Machine-learning estimates, not calculations

cubic ZnTe (100)/cubic TiCoSb (110) stack
functional: ML-predicted r²SCAN+rVV10
interfacial work of separation: 1.1 J m-2

orthorhombic Pd₇Se₄ (100)/tetragonal Hf₃Ge (100) stack
functional: ML-predicted r²SCAN+rVV10
interfacial work of separation: 4.3 J m-2

D88 Ti₅Si₃ (0001)/trigonal Ge₂As₂Te₅ (0001) stack
functional: ML-predicted r²SCAN+rVV10
remark: this method failed a lab check: work of separation
interfacial work of separation: 2.4 J m-2

body-centered cubic Mo (110)/tetragonal TiAlN₂ (001) [rock salt (100)] stack
functional: ML-predicted r²SCAN+rVV10
interfacial work of separation: 3.2 J m-2

face-centered cubic Ag (111)/tetragonal CuGaS₂ (110) stack
functional: ML-predicted r²SCAN+rVV10
remark: this method failed a lab check: work of separation
interfacial work of separation: 1 J m-2

CuAu-type NbIr (101)/wurtzite-derived Mg₂PN₃ (100) stack
functional: ML-predicted r²SCAN+rVV10
remark: this method failed a lab check: work of separation
interfacial work of separation: 1.7 J m-2

orthorhombic MoO₃ (100)/zinc-blende AgI (110) stack
functional: ML-predicted r²SCAN+rVV10
interfacial work of separation: 0.2 J m-2

tetragonal Nb₄O₅ (201)/cubic Si (111) stack
functional: ML-predicted r²SCAN+rVV10
remark: this method failed a lab check: work of separation
interfacial work of separation: 2.1 J m-2

orthorhombic WTe₂ (001)/orthorhombic YSi (001) stack
functional: ML-predicted r²SCAN+rVV10
interfacial work of separation: 0.8 J m-2

cubic BeSe (110)/tetragonal CuGaS₂ (110) stack
functional: ML-predicted r²SCAN+rVV10
interfacial work of separation: 1.4 J m-2

tetragonal Sn (110)/cubic MgAu (110) stack
functional: ML-predicted r²SCAN+rVV10
interfacial work of separation: 1.4 J m-2

α-Al (111)/cubic ZnGa₂O₄ (111) stack
functional: ML-predicted r²SCAN+rVV10
remark: this method failed a lab check: work of separation
interfacial work of separation: 2.7 J m-2

cubic Laves phase MgCu₂ (110)/rhombohedral Al₂O₃ (01-12) stack
functional: ML-predicted r²SCAN+rVV10
remark: this method failed a lab check: work of separation
interfacial work of separation: 1.3 J m-2

Pm-3n Mo3Si(110) on Fm-3m Pd(110)
functional: ML-predicted r²SCAN+rVV10
interfacial work of separation: 5.5 J m-2

R-3 MgTiO3(01-12) on R-3c Cr2O3(01-12)
functional: ML-predicted r²SCAN+rVV10
interfacial work of separation: 3.3 J m-2

rhombohedral RbErS₂ (0001)/hexagonal MoTe₂ (0001) stack
functional: ML-predicted r²SCAN+rVV10
interfacial work of separation: 0.2 J m-2